Estimates, from a fitted model

For each compound: ML-estimated phononic thermal conductivity [W/(m K)]; ML-estimated maximum zone-centre phonon frequency [cm⁻¹]; ML-estimated shear modulus [GPa]; ML-estimated formation enthalpy [eV atom⁻¹]
Ge3InSb3, 1.9 210 24.5 -0.03
rhodium silicide RhSi2 (P6422, No. 181), 12 350 50.0 -0.51
hafnium iron silicide HfFe2.7Si1.3, 12 390 106 -0.54
Sr3GeS, 1.1 250 21.5 -1.26
Cu3SiP7 (P21/m, No. 11), 5.1 540 55 -0.22
NbNiSn intermetallic, 4.9 250 64 -0.29
tantalum niobium cobalt arsenide Ta0.7776Nb0.0324CoAs (F-43m, No. 216), 3.6 330 82 -0.47
zirconium cobalt iridium silicide ZrCo0.98Ir0.02Si, 10 400 99 -0.89